Learned estimates of DFT results for materials that may not exist (not simulated directly)

rhombohedral Co₈HfSc₃ (No. 160); ML-r²SCAN; rms electron group velocity at E_F: 2.3 ×10⁵ m/s